Estimated by a model fitted to DFT

According to ML-r²SCAN+rVV10, R3m InSe(0001) on P63/mmc MnTe(0001) has a W_sep of 0.3 J m⁻².